Q: What does ML-DFT-r2SCAN give for ZnCoIr6 [P-6m2, hexagonal]?
A: The interband part of Im ε(ω) at a photon energy of 1.5 eV is 53.

Q: What does ML-DFT-r2SCAN give for La6Zr4Cu2Ag3 [Pc, monoclinic]?
A: The interband part of Im ε(ω) at a photon energy of 0.75 eV is 65.

Q: What does ML-DFT-r2SCAN give for YScIrPd [F-43m, cubic]?
A: The interband part of Im ε(ω) at a photon energy of 1 eV is 30.

Task: estimate the ML-r²SCAN+rVV10 with HSE06 band edges result for a rutile CoF2 (101)/cubic GaSb (110) junction.
Answer: conduction-band offset (CoF2 minus GaSb) 1.5 eV

Q: What does ML-DFT-r2SCAN give for Nb2NiFeSb2 [I-42d, tetragonal]?
A: The elastic constant C12 is 102 GPa.

Task: estimate the ML-r²SCAN+rVV10 result for Cs2AgLaCl6 [Fm-3m, cubic].
Answer: calculated density 3.8 g/cm³

Task: estimate the ML-DFT-r2SCAN result for AgSn2Pt6 [P-31m, trigonal].
Answer: calculated density 16 g/cm³

Task: estimate the ML-r²SCAN with HSE06 band edges result for S_F in ordered Ba0.25Sr0.75F2 [Pm-3m, cubic] (in the growth that favours it most) (remark: further charges may be stable).
Answer: E_f(q = +2, E_F = E_VBM) -2.8 eV